Surrogate-model predictions for real and hypothetical materials (not first-principles results)

When In4 O16 Ti5 (#15) is calculated with ML-r²SCAN shifted to the HSE06 gap, the ideal solar conversion efficiency of a 0.5 micron thick PV cell without phonon-assisted absorption is 0.1 %.
We ran ML-r²SCAN shifted to the HSE06 gap on Cl1 O3 Se1 Tl1 (#166) and found that its ideal solar conversion efficiency of a 0.5 micron thick PV cell without phonon-assisted absorption is 0.0 %.
We ran ML-r²SCAN shifted to the HSE06 gap on F5 Tc1 Tl1 (#15) and found that its ideal solar conversion efficiency of a 0.5 micron thick PV cell without phonon-assisted absorption is 0.5 %.
When Cr2 Dy1 O12 Se2 Y1 (#160) is calculated with ML-r²SCAN+U shifted to the HSE06 gap, the ideal solar conversion efficiency of a 0.5 micron thick PV cell without phonon-assisted absorption is 0.7 %.
We ran ML-r²SCAN+rVV10 shifted to the HSE06 gap on Au1 Br4 Te2 (#2) and found that its ideal solar conversion efficiency of a 0.5 micron thick PV cell without phonon-assisted absorption is 27.3 %.
We ran ML-r²SCAN+rVV10 shifted to the HSE06 gap on Ba2 Li1 Pa1 S5 (#71) and found that its ideal solar conversion efficiency of a 0.5 micron thick PV cell without phonon-assisted absorption is 7.7 %.
When C₁₃H₂₁Cl₂Np (#2) is calculated with ML-r²SCAN+rVV10 shifted to the HSE06 gap, the ideal solar conversion efficiency of a 0.5 micron thick PV cell without phonon-assisted absorption is 0.2 %.
We ran ML-r²SCAN+U shifted to the HSE06 gap on Ag2MoF5 (C2/c) and found that its ideal solar conversion efficiency of a 0.5 micron thick PV cell without phonon-assisted absorption is 2.7 %.
When ordered In₀.₅Al₀.₅F₃ (#148) is calculated with ML-r²SCAN shifted to the HSE06 gap, the ideal solar conversion efficiency of a 0.5 micron thick PV cell without phonon-assisted absorption is 0.0 %.
We ran ML-r²SCAN shifted to the HSE06 gap on Be3 Cd4 Cu1 O13 Ta2 (#4) and found that its ideal solar conversion efficiency of a 0.5 micron thick PV cell without phonon-assisted absorption is 0.5 %.
When Bi1 In1 Pt2 Ti2 (#122) is calculated with ML-r²SCAN shifted to the HSE06 gap+SOC, the ideal solar conversion efficiency of a 0.5 micron thick PV cell without phonon-assisted absorption is 21.9 %.
When Cs1 O18 P5 Pa2 (#2) is calculated with ML-r²SCAN shifted to the HSE06 gap, the ideal solar conversion efficiency of a 0.5 micron thick PV cell without phonon-assisted absorption is 0.0 %.
We ran ML-r²SCAN shifted to the HSE06 gap on Hf1 O5 Y2 (#14) and found that its ideal solar conversion efficiency of a 0.5 micron thick PV cell without phonon-assisted absorption is 0.1 %.
When C₁₀H₁₈V₂NiO₈ (#14) is calculated with ML-r²SCAN+rVV10 shifted to the HSE06 gap, the ideal solar conversion efficiency of a 0.5 micron thick PV cell without phonon-assisted absorption is 0.7 %.
When C₁₀H₈Ru₂O₄Te (#2) is calculated with ML-r²SCAN+rVV10 shifted to the HSE06 gap, the ideal solar conversion efficiency of a 0.5 micron thick PV cell without phonon-assisted absorption is 3.8 %.
We ran ML-r²SCAN+U shifted to the HSE06 gap on Cs2Li5UNi2O9 (C2/m) and found that its ideal solar conversion efficiency of a 0.5 micron thick PV cell without phonon-assisted absorption is 6.3 %.